Machine-learning estimates.

tetragonal Li2MnF6 (P42/mnm) by ML-r2SCAN meta-GGA => effective mass of electrons 6.0 m0
monoclinic Ac2Ag2SeS3 (Cm) by ML-r2SCAN meta-GGA => effective mass of electrons 0.34 m0
cubic KSnF3 (P213) by ML-r2SCAN meta-GGA => effective mass of electrons 1.75 m0
Mg3ZnSe4 (I-42m) by ML-r²SCAN+rVV10 => effective mass of electrons 0.204 m0